# Predictions of a model fitted to DFT for possibly hypothetical materials (not simulated directly)

Sr₄Sn₄O₁₁(111̄) in P1, #1, from the bulk band edges
functional: ML-r²SCAN
ionization potential: 3.8 eV